| compound | symmetry | system | functional | remark | result |
|---|---|---|---|---|---|
| Ho2N3O13PuTi2 | No. 2 | - | ML-r²SCAN | without LO-TO splitting | ω_max(Γ) 1290 cm^-1 |
| Cl6HNp | No. 12 | - | ML-r2SCAN+rVV10 | - | effective mass of holes 6.7 m_0 |
| F13Li4O4RhW3 | No. 15 | - | ML-r2SCAN+U and HSE06 | - | high-frequency relative permittivity 2.85 |
| Mn2CS2 bilayer | - | - | ML-r2SCAN+rVV10 | this method failed a lab check | interlayer separation energy 0.342 J/m^2 |
| strontium scandium ruthenium oxide (Sr2ScRuO6) | No. 225 | - | ML-r²SCAN | - | compression modulus 169 GPa |
| K2LiAl3F12 | R-3m | interstitial F | ML-HSE06 | further charges may be stable | (0/+1) thermodynamic transition level above the valence band edge 1.27 eV |
| mercury cadmium barium fluoride (HgCdBaF6) | No. 163 | - | ML-r2SCAN+U | - | electron band mass 0.65 m_0 |
| Zr2Cu5Au | I4/mmm | - | ML-r²SCAN | - | plasma frequency 3.73 eV |
| amorphous Si35As22Se43 | - | - | ML-r2SCAN+rVV10 | a learned potential made the glass | E 22.6 GPa |
| La2Y2Ta3Si8Mo3 | P21/c | - | ML-r²SCAN | - | predicted bandgap energy 0.00 eV |
| (110)-oriented GeO4Ti surface | No. 12 | from the bulk band edges | ML-r2SCAN+U | - | VBM depth below vacuum 7.68 eV |
| calcium carbonate (CaCO3) | No. 167 | oxygen vacancy defect | ML-HSE06 | further charges may be stable | (0/+1) thermodynamic transition level above the valence band edge 2.79 eV |
| Sr2AlSbO5 | Pc | - | ML-r²SCAN | - | electron band mass 0.98 m_0 |
| Cs3KO8Se2 | No. 164 | - | ML-r²SCAN | - | electron band mass 0.53 m_0 |
| I-4 InPS4(100) on I-42d CuInSe2(110) | - | - | ML-r2SCAN+rVV10 with HSE06 band edges | - | band offset VBM(film) − VBM(substrate) -1.61 eV |
| molybdenum trioxide (MoO3) | No. 11 | - | ML-r²SCAN | - | high-frequency relative permittivity 4.83 |
| amorphous Al93Sc7 oxide | - | - | ML-r2SCAN+rVV10 | a learned potential made the glass | E 158 GPa |
| Nb-W compound Nb2W3 | No. 139 | (112) face | ML-r²SCAN | - | E_ads(S) from r2SCAN -3.34 eV |
| Ca2ScPd2 | Immm | Ca and Sc on each other's sites, charge: 0 | ML-r²SCAN | - | formation energy of a close antisite pair 0.52 eV |
| rubidium lithium protactinium oxide (RbLi3Pa4O12) | No. 204 | - | ML-r²SCAN | - | predicted bandgap energy 3.51 eV |
| AsKPdS4 | No. 161 | sulfur vacancy defect | ML-HSE06 | further charges may be stable | (-1/0) thermodynamic transition level above the valence band edge 2.16 eV |
| La3Mg4Cu4 | Immm | - | ML-PBEsol | - | electrical resistivity at 300 K 64 uOhm cm |
| amorphous Ti20.7Zn12.5Ta3.7O63.1 | - | - | ML-r²SCAN | a learned potential made the glass | zero-frequency dielectric constant 24.7 |
| Ru4Si3 (001) (Pnma)/BaSe (100) (Fm-3m) interface | - | - | ML-r2SCAN+rVV10 | this method failed a lab check | work of interfacial separation 1.17 J/m^2 |